Estimates from a network trained on simulations for possibly hypothetical materials (not simulated directly).

compound	space group	case	method	VBM depth below vacuum [eV]
Ca$_2$Fe$_2$O$_5$(411) surface	Ima2	from the bulk band edges	ML-HSE06	5.29